formula; symmetry; case; method; remark; result
Sr5Sb4; Cmce; N on Sb's site; ML-r²SCAN+rVV10 with HSE06 band edges; further charges may be stable; ε(+1/0) − Ev 0.08 eV
Re₃Mn on ZrO₂, interfacial oxygen 2 nm⁻²; -; -; ML-r²SCAN; "a learned potential made the glass; this method failed a lab check"; effective work function 4.30 eV
amorphous Te30Nb28Ge28Si14 oxide; -; -; ML-r²SCAN+rVV10; a learned potential made the glass; Young's modulus 57 GPa
1L-α-In₂Se₃ (tetrahedral In down) in contact with IrTe₂; -; -; ML-r²SCAN+rVV10 with HSE06 band edges; this method failed a lab check; n-type SBH 0.96 eV
RaMn2O(PO4)2; C2; (100) surface, from the bulk band edges; ML-r²SCAN+U; -; E_vac − E_VBM 6.92 eV
diamond (carbon); -; B_C defect; ML-r²SCAN; further charges may be stable; acceptor ionization energy (0/−1) 0.57 eV
B₈₆H₉C₅ glass (ρ = 2.168 g/cm³); -; -; ML-r²SCAN+rVV10; a learned potential made the glass; Young's modulus 297 GPa
Be₃ScN₃; P3̄1m, #162; -; ML-r²SCAN; -; estimated band gap Eg 2.07 eV
(001)-oriented Ni₉Ge₂Si surface; Immm, #71; -; ML-r²SCAN; -; γ_surf 2.10 J/m²
Al₀.₁₂₅Ga₀.₈₇₅As₀.₃₇₅P₀.₆₂₅/In₀.₅Al₀.₃₁₂₅Ga₀.₁₈₇₅As interface on InP(001); -; -; ML-HSE06 with spin–orbit coupling; this method failed a lab check; VBO (Al₀.₁₂₅Ga₀.₈₇₅As₀.₃₇₅P₀.₆₂₅ − In₀.₅Al₀.₃₁₂₅Ga₀.₁₈₇₅As) 0.16 eV
KSmP₄O₁₂; I4/mcm, #140; -; ML-HSE; 4f levels left out; estimated band gap Eg 7.50 eV
Sn₃MgO; Cmcm, #63; -; ML-r²SCAN; -; ρ(300 K) 35.6 μΩ cm
(201̄)-oriented V₃Co₄Ir₄ surface; C2/m, #12; -; ML-r²SCAN; -; γ_surf 2.70 J/m²
Pt5Ga6; C2/c; -; ML-r²SCAN; -; E_form -0.64 eV per atom
amorphous Si49Nb36Ge15 oxide; -; -; ML-r²SCAN+rVV10; a learned potential made the glass; Young's modulus 56 GPa
Pd₆BiTe; P4/mmm, #123; -; ML-r²SCAN; -; G 23.5 GPa
Hf(0001) on Sn-ended Zr2SnC(0001) (211 MAX structure); -; -; ML-r²SCAN+rVV10; this method failed a lab check; work of separation 3.37 J/m²
Na₃GdO₂(HIO₆)·5H₂O; P1̄, #2; -; ML-r²SCAN+rVV10; -; electron effective mass 0.81 m_0
P-3m1 Ag2BaS2(10-11) on P213 FeSi(110); -; -; ML-r²SCAN+rVV10; this method failed a lab check; work of separation 1.25 J/m²
Zn2CdS3; Fdd2; Zn migration by the vacancy mechanism, charge: 2, path: the easiest; ML-r²SCAN on a learned potential's paths; -; migration energy barrier 1.18 eV
tin disulfide (SnS₂); P6₃mc, #186; Ni_Sn defect, at the allowed chemical potentials that minimize its formation energy; ML-r²SCAN+rVV10 with HSE06 band edges; further charges may be stable; defect formation energy at mid-gap 0.96 eV
BaLaMn₂O₅; P4/nmm, #129; Mn and La on each other's sites, charge: 0; ML-r²SCAN+U; -; antisite pair formation energy (nearby sites) 3.01 eV
ZrY2C3; C2/m; -; ML-r²SCAN; -; compression modulus 147 GPa
Ba5CuAs3; C2/m; (001) surface; ML-r²SCAN+rVV10; -; E_vac − E_VBM 2.26 eV